# Learned estimates of DFT results for real and hypothetical materials

Within ML-r2SCAN meta-GGA, N4 Sc3 Ti1 (space group Pbcm, no. 57) is found to have a Pugh's ratio B/G of 1.29.
Ga1 Mn3 Ru9 W3 (space group P4/nmm, no. 129) was studied in ML-r2SCAN meta-GGA, where its root mean square (RMS) electron velocity on the Fermi surface equals 3.15 ×10⁵ m/s.